Estimates, from a fitted model

# ML-estimated thermal conductivity [W/(m K)]; ML-estimated microhardness [GPa]; ML-estimated enthalpy of formation ΔH_f [eV/atom]; ML-estimated bulk modulus B [gigapascals]; ML-estimated volume per atom [Å^3]
Mg0.6Ca0.4SiN2In0.02O0.03 7.1, 13.9, -1.44, 161, 11.4
potassium iron niobium oxide (K3Fe2NbO6) 1.61, 3.78, -2.12, 78, 14.6
Na2SiS3 1.56, 1.47, -1.23, 27.9, 23
erbium tantalum chloride (ErTaCl6) 1.27, 1.77, -1.95, 17.2, 27
zinc barium selenide (Zn0.5Ba0.5Se) 1.06, 1.92, -1.59, 43.9, 27
cadmium zinc telluride (Cd0.85Zn0.15Te) 2.34, 0.77, -0.52, 42.2, 33
holmium nickel oxide (Ho1.95Ni0.05O3) 6.8, 9.2, -3.87, 155, 14.6
barium osmium oxide (Ba2OsO4) 5.9, 6.5, -2.31, 138, 15.4
Tl8GeS6 0.452, 0.70, -0.38, 20.1, 28
nickel cobalt sulfide (Ni3CoS4) 9.2, 2.51, -0.50, 99, 14.6
strontium lead sulfide (Sr6Pb5S14) 1.02, 1.51, -1.36, 44.3, 27
Ba5As3O12F 1.72, 3.37, -2.73, 69, 17.1
strontium lithium manganese arsenide (SrLi6Mn2As4) 3.34, 3.70, -0.80, 41.6, 18.8
aluminum sulfide (AlS2) 4.66, 3.49, -1.06, 45.5, 19.7
Ti-Pt-Ga compound Ti6PtGa2 10.4, 8.2, -0.52, 136, 16.5
Sb2Si2O7 3.17, 6.3, -2.35, 37.7, 14.7
cobaltic sulfide 7.7, 6.7, -0.53, 104, 14.8
rubidium silver telluride (RbAgTe) 1.03, 0.67, -0.70, 24.5, 33
Sc0.96Ho0.04BO3 16.1, 8.1, -3.37, 165, 10.2
NdAlS3 1.41, 3.74, -1.88, 86, 20
Si2.94B0.06Ir5 12.6, 12.5, -0.54, 282, 13.5
PtAgS 1.16, 1.54, -0.20, 101, 17.5
CdCoO2 6.2, 5.2, -1.29, 159, 11.4
TlAsGe2S4 0.86, 1.21, -0.39, 22.9, 25
magnesium cadmium arsenide (MgCd2As2) 1.74, 1.63, -0.38, 56, 23
LaSbTe2O (P4/nmm) 1.23, 1.77, -1.58, 44.3, 27
cobalt iron aluminum oxide (Co0.08Fe1.011Al1.908O4) 6.7, 12.7, -2.87, 206, 9.7
RbLi5S3 3.29, 1.81, -1.48, 33.0, 18.7
Sm9Ta3H2O22 1.31, 7.9, -3.46, 140, 13.4
BaZn3S4 1.62, 2.73, -1.37, 57, 22
BiSBr0.92Cl0.08 (Pnma) 0.74, 0.77, -0.58, 27.2, 27
GdNb2CsO7 1.13, 6.1, -3.06, 90, 15.1